Crystal  Space group  Theory  Shear modulus [GPa]
yttrium tungsten carbide (Y3WC)  Pm-3m, no. 221  ML-DFT (r2SCAN)  51
IrBi3S6  P21/m  ML-r2SCAN+rVV10  19.5
cesium iron selenide (CsFeSe2)  Amm2, no. 38  ML-r2SCAN+rVV10  9.7
scandium niobium sulfide (ScNbS)  C2/m, no. 12  ML-DFT-LDA  66
Ti2SrCo3 intermetallic  R-3m, no. 166  ML-DFT (r2SCAN)  41.2
chromium iridium oxide (CrIr2O7)  Immm, no. 71  ML-r2SCAN+rVV10  105
TaMn3Al2Co6 intermetallic  C2, no. 5  ML-DFT (r2SCAN)  114
K6NbAs3O  P213  ML-r2SCAN+rVV10  11.6